AgNi5Se8 (F-43m), (110) surface; ML-RPBE; E$_{ads}$(C) from RPBE 3.66 eV
La$_{3}$SbS$_{6}$ (Cmc2$_{1}$, No. 36), (110)-oriented surface; ML-RPBE; E$_{ads}$(H) from RPBE 0.63 eV
AuCu$_{3}$N (Pm$\bar{3}$m, No. 221), (111)-oriented surface; ML-RPBE; *CO adsorption energy ΔE from RPBE -1.07 eV
V$_{4}$MoC$_{4}$ (I4/m, No. 87), (101)-oriented surface; an ML model of the study of adsorption in HSE06+D4 (starting from r2SCAN+rVV10's structures); HSE06+D4 adsorption energy of oxygen -1.73 eV
LuBi$_{3}$O$_{4}$Cl$_{4}$ (Amm2, No. 38), (021)-oriented surface; an ML model of the study of adsorption in HSE06 (starting from r2SCAN's structures); CO adsorption energy (HSE06) -0.28 eV
LuBa$_{2}$As$_{3}$ (P$\bar{3}$m1, No. 164), (10$\bar{1}$2)-oriented surface; ML-RPBE; E$_{ads}$(H) from RPBE -0.23 eV
Ni$_{6}$GaTi (Cmmm, No. 65), (130)-oriented surface; ML-DFT-r2SCAN; ΔE_H* (r2SCAN) -0.97 eV
Fe$_{3}$Sn (P6$_{3}$/mmc, No. 194), (10$\bar{1}$0)-oriented surface; ML-RPBE; E$_{ads}$(C) from RPBE 1.88 eV
TaVN (P3m1, No. 156), (01$\bar{1}$1)-oriented surface; ML-RPBE; E$_{ads}$(H) from RPBE -0.92 eV
Li2Ni16Sn2GeIr (Cm), (001) surface; ML-RPBE; E$_{ads}$(C) from RPBE 2.09 eV
MoNiSi (Pnma, No. 62), (112)-oriented surface; ML-DFT-r2SCAN; ΔE$_{ads}$(NH$_{3}$) at the r²SCAN level -1.27 eV
Dy$_{3}$Ge$_{2}$B$_{3}$WO$_{16}$ (P$\bar{1}$, No. 2), ($\bar{1}$11)-oriented surface; an ML model of the study of adsorption in HSE06 (starting from r2SCAN's structures); OH adsorption energy (HSE06) 1.57 eV